The numbers that follow are not calculations or measurements: all are machine-learned estimates of what the specified method would give. Some random noise has been added.

Using ML-predicted r2SCAN, we find that the dopant segregation energy (positive if the dopant prefers the semiconductor interior to every interface site) for one Hf atom in an interstitial position where Al (fcc) meets Si(111) (remark: an idealized interface) is -2.79 eV.
Evaluating the defect binding energy (pair and separate parts all uncharged, positive means bound) for the first-neighbour pair formed by Ru occupying one Cu site and substitutional N on the O site in cuprite Cu2O with ML-predicted HSE06 gives 2.2 eV.
This section concerns the Sn(100)/rock salt-type NbN(001) stack with 7.2 C atoms per square nanometre between the layers (remark: this method has passed no lab check, and failed one on pairs that react), whose work of adhesion (energy per area to part the interface into relaxed surfaces, leaving the impurity where the energy is lower) in ML-predicted r2SCAN+rVV10 is 0.9 J/m².
In this work, the relaxed adhesion energy (work per area to split the interface, minimized over which surface keeps the impurity) for a film of Cu(111) on rock salt-type LiF(110) with H at a coverage of 0.60 ML at the interface (remark: not checked against measurements) at the ML-predicted r2SCAN level is 0.3 J/m².
The ML-predicted r2SCAN number for the energy of segregation (dopant at the optimal interface site minus dopant in the semiconductor) of the amorphous Al0.6Nd0.4O1.5/Si(001) interface with the Sn-on-Si substitution (remark: an idealized interface; a learned potential made the glass) is 0.20 eV.
